Zn₄Cu₄Sc₃ (space group Immm); ML-r2SCAN; plasma energy ħω_p: 4.58 eV
CuZnY₇Sr₉P₁₄ (space group Pnnm); ML-r2SCAN (remark: without LO-TO splitting); highest Γ-point phonon frequency: 318 cm-1